Surrogate-model predictions

{"compound": "tetragonal Ni3P(101) with a rhombohedral Sb(01-15) overlayer", "method": "estimated r2SCAN+rVV10", "work of separation per unit area [J/m^2]": 1.89}
{"compound": "cubic Ca(100) with a hexagonal Ti2GaN(0001) overlayer", "method": "estimated r2SCAN+rVV10", "work of separation per unit area [J/m^2]": 2.16}
{"compound": "tetragonal TlInSe2(100) with a cubic AlAs(111)B overlayer", "method": "estimated r2SCAN+rVV10", "work of separation per unit area [J/m^2]": 0.84}
{"compound": "Cmcm LaRh(010) on Pm-3m VRh3(110)", "method": "estimated r2SCAN+rVV10", "work of separation per unit area [J/m^2]": 3.18}